Estimated by a model fitted to DFT

{"compound": "HfO2", "space_group": "Pca21", "system": "Co_int [+1], polar orthorhombic", "method": "surrogate r2SCAN", "migration enthalpy [eV]": 1.95}
{"compound": "SiC", "system": "interstitial Bi atoms in the -1 charge state, 3C", "method": "estimated r2SCAN", "long-range migration barrier [eV]": 1.72}